Properties predicted by machine learning for materials that may not exist (not simulated directly):

Calculations on Ima2 Ca2Al2O5(010) on P21/c Ba3As14(010) with ML-r2SCAN+rVV10 with HSE06 band edges yield a VBM of Ca2Al2O5 relative to Ba3As14 of -2.03 eV.

Calculations on the ZnTe(110)/Bi4Si3O12(110) interface with ML-r2SCAN+rVV10 with HSE06 band edges yield a VBM of ZnTe relative to Bi4Si3O12 of 2.35 eV.

With ML-r2SCAN+rVV10 with HSE06 band edges, we obtain for the InP(100)/tetragonal ZrO2(001) interface, coincidence cell 2 a VBM of InP relative to ZrO2 of 3.80 eV.

With ML-r2SCAN+rVV10 with HSE06 band edges, we obtain for the tetragonal BaTiO3(110)/InGaSb2(001) [zincblende (100)] interface a VBM of BaTiO3 relative to InGaSb2 of -3.49 eV.

With ML-r2SCAN+rVV10 with HSE06 band edges, we obtain for the Dy2O2Te(103)/cubic C(110) interface (remark: 4f levels left out) a VBM of Dy2O2Te relative to C of 0.64 eV.

Calculations on the BaF2(111)/rhombohedral LaAlO3(0001) interface, coincidence cell 3 with ML-r2SCAN+rVV10 with HSE06 band edges yield a VBM of BaF2 relative to LaAlO3 of -2.58 eV.

With ML-r2SCAN+rVV10 with HSE06 band edges, we obtain for the MgTiO3(01-12)/Te2SO7(010) interface a VBM of MgTiO3 relative to Te2SO7 of 2.02 eV.

Calculations on the Bi2Se3(0001)/KH(110) interface with ML-r2SCAN+rVV10 with HSE06 band edges yield a VBM of Bi2Se3 relative to KH of -0.38 eV.

With ML-r2SCAN+rVV10 with HSE06 band edges, we obtain for the KNdTe2(10-11)/Bi2O2Se(103) interface (remark: 4f levels left out) a VBM of KNdTe2 relative to Bi2O2Se of 0.76 eV.

Calculations on the BaSe(100)/HfSe3(001) interface with ML-r2SCAN+rVV10 with HSE06 band edges yield a VBM of BaSe relative to HfSe3 of 0.42 eV.

With ML-r2SCAN+rVV10 with HSE06 band edges, we obtain for Pm-3m SrZrO3(110) on Cmcm Sr3Sn2O7(100) a VBM of SrZrO3 relative to Sr3Sn2O7 of 0.13 eV.

Calculations on the GeSe(001)/CaO(100) interface with ML-r2SCAN+rVV10 with HSE06 band edges yield a VBM of GeSe relative to CaO of 1.99 eV.

With ML-r2SCAN+rVV10 with HSE06 band edges, we obtain for the XeF3(10-1)/Te(10-10) interface a VBM of XeF3 relative to Te of -3.73 eV.

Calculations on P-3m1 BaMg2P2(0001) on Fm-3m Mg2Si(110) with ML-r2SCAN+rVV10 with HSE06 band edges yield a VBM of BaMg2P2 relative to Mg2Si of -1.03 eV.

Calculations on Pa-3 ZnSe2(110) on P63/mmc MoTe2(0001) with ML-r2SCAN+rVV10 with HSE06 band edges yield a VBM of ZnSe2 relative to MoTe2 of -0.11 eV.

Calculations on Pnma SrSnO3(010) on Pn-3m SiC2N4(100) with ML-r2SCAN+rVV10 with HSE06 band edges yield a VBM of SrSnO3 relative to SiC2N4 of -0.52 eV.

With ML-r2SCAN+rVV10 with HSE06 band edges, we obtain for the BaO(100)/Ba2ZnN2(001) interface a VBM of BaO relative to Ba2ZnN2 of -1.61 eV.

With ML-r2SCAN+rVV10 with HSE06 band edges, we obtain for P4/ncc Sr3SiO5(110) on P21/c ZrO2(110) a VBM of Sr3SiO5 relative to ZrO2 of 0.88 eV.

Calculations on the RbSmO2(10-14)/ThO2(110) interface with ML-r2SCAN+rVV10 with HSE06 band edges (remark: 4f levels left out) yield a VBM of RbSmO2 relative to ThO2 of 0.20 eV.

Calculations on C2/c SrSiO3(100) on C2/c Y2GeO5(10-1) with ML-r2SCAN+rVV10 with HSE06 band edges yield a VBM of SrSiO3 relative to Y2GeO5 of -0.19 eV.

With ML-r2SCAN+rVV10 with HSE06 band edges, we obtain for the HgCdTe2(100) [zincblende (110)]/KCuO2(010) interface a VBM of HgCdTe2 relative to KCuO2 of 0.29 eV.

Calculations on the c-BN(110)/Sr2SnS4(100) interface with ML-r2SCAN+rVV10 with HSE06 band edges yield a VBM of BN relative to Sr2SnS4 of -1.17 eV.

With ML-r2SCAN+rVV10 with HSE06 band edges, we obtain for the Rb2O(111)/RbDyO2(0001) interface (remark: 4f levels left out) a VBM of Rb2O relative to RbDyO2 of 1.18 eV.

Calculations on the HfSiO4(101)/rhombohedral LaAlO3(11-20) interface with ML-r2SCAN+rVV10 with HSE06 band edges yield a VBM of HfSiO4 relative to LaAlO3 of -0.55 eV.

With ML-r2SCAN+rVV10 with HSE06 band edges, we obtain for the K2Te(110)/CdO(100) interface a VBM of K2Te relative to CdO of 0.51 eV.

Calculations on the Cu2GeS3(010)/Li2ZrF6(10-10) interface with ML-r2SCAN+rVV10 with HSE06 band edges yield a VBM of Cu2GeS3 relative to Li2ZrF6 of 5.52 eV.

With ML-r2SCAN+rVV10 with HSE06 band edges, we obtain for the cubic ZnS(111)A/SrIn2O4(100) interface, coincidence cell 2 a VBM of ZnS relative to SrIn2O4 of 1.26 eV.

Calculations on the CdTe(110)/trigonal Si3N4(10-10) interface with ML-r2SCAN+rVV10 with HSE06 band edges yield a VBM of CdTe relative to Si3N4 of 1.25 eV.

Calculations on the AgInTe2(001)/trigonal Si3N4(10-10) interface with ML-r2SCAN+rVV10 with HSE06 band edges yield a VBM of AgInTe2 relative to Si3N4 of 1.71 eV.

Calculations on the Na2S5(011)/MnSe(100) interface with ML-r2SCAN+rVV10 with HSE06 band edges yield a VBM of Na2S5 relative to MnSe of -1.33 eV.

With ML-r2SCAN+rVV10 with HSE06 band edges, we obtain for the RbSmS2(10-14)/Ba4Sb2O(101) interface (remark: 4f levels left out) a VBM of RbSmS2 relative to Ba4Sb2O of -2.19 eV.

With ML-r2SCAN+rVV10 with HSE06 band edges, we obtain for the CaO(100)/CsBr(100) interface a VBM of CaO relative to CsBr of 1.89 eV.